Surrogate-model predictions

{"compound": "CsCl-type TiTc(100)/orthorhombic PdF4(010) interface", "method": "ML-estimated r2SCAN+rVV10", "remark": "this method failed a lab check: work of separation", "work of interfacial separation [J m⁻²]": 7.13}
{"compound": "ε-Ni3N(11-21)/orthorhombic CuSe2(010) interface", "method": "ML-estimated r2SCAN+rVV10", "work of interfacial separation [J m⁻²]": 1.88}
{"compound": "orthorhombic GeSe(100)/hexagonal Al5C3N(0001) interface", "method": "ML-estimated r2SCAN+rVV10", "work of interfacial separation [J m⁻²]": 0.59}
{"compound": "Sb(0001) on MgWO4(−111) (wolframite structure)", "method": "ML-estimated r2SCAN+rVV10", "remark": "this method failed a lab check: a work of adhesion's change between two substrates", "work of separation (WoS) [J m⁻²]": 0.29}
{"compound": "F-43m SiC(110) on Pnma YF3(010)", "method": "ML-estimated r2SCAN+rVV10", "work of interfacial separation [J m⁻²]": 1.64}
{"compound": "trigonal Ta2C(0001)/D8m V5Si3(110) interface", "method": "ML-estimated r2SCAN+rVV10", "work of interfacial separation [J m⁻²]": 4.93}
{"compound": "trigonal IrGe4(0001)/orthorhombic Pd7Se4(110) interface", "method": "ML-estimated r2SCAN+rVV10", "work of interfacial separation [J m⁻²]": 2.44}
{"compound": "orthorhombic HfSi(210)/pyrochlore Bi2Ru2O7(100) interface", "method": "ML-estimated r2SCAN+rVV10", "work of interfacial separation [J m⁻²]": 2.83}
{"compound": "cubic Laves phase YRh2(110)/hexagonal TiB2(10-11) interface", "method": "ML-estimated r2SCAN+rVV10", "work of interfacial separation [J m⁻²]": 3.92}
{"compound": "W(110)/RuO2(110) (rutile type)", "method": "ML-estimated r2SCAN+rVV10", "remark": "this method has passed no lab check, and failed one on pairs that react", "work of separation (WoS) [J m⁻²]": 4.13}
{"compound": "D8m V5Si3(101)/cubic RuAl(100) interface", "method": "ML-estimated r2SCAN+rVV10", "work of interfacial separation [J m⁻²]": 5.67}
{"compound": "Im-3m Mo(100) on Immm V3B4(110)", "method": "ML-estimated r2SCAN+rVV10", "work of interfacial separation [J m⁻²]": 5.38}
{"compound": "hexagonal YGa2(11-20)/tetragonal Ba3In2O6(001) interface", "method": "ML-estimated r2SCAN+rVV10", "remark": "this method failed a lab check: work of separation", "work of interfacial separation [J m⁻²]": 1.35}
{"compound": "hexagonal Nb3Se4(10-10)/cubic AcH2(110) interface", "method": "ML-estimated r2SCAN+rVV10", "work of interfacial separation [J m⁻²]": 1.25}
{"compound": "tetragonal LaCuOSe(102)/tetragonal BaTiO3(100) interface", "method": "ML-estimated r2SCAN+rVV10", "work of interfacial separation [J m⁻²]": 1.5}
{"compound": "hexagonal BeO(11-20)/cubic RbCl(110) interface", "method": "ML-estimated r2SCAN+rVV10", "work of interfacial separation [J m⁻²]": 0.38}